The ML-estimated elastic constant C12 of RhN0.99S0.01 is close to 200 gigapascals.
Here we consider BaHfBi₂O₆, which has an ML-estimated highest phonon frequency of 826 cm⁻¹.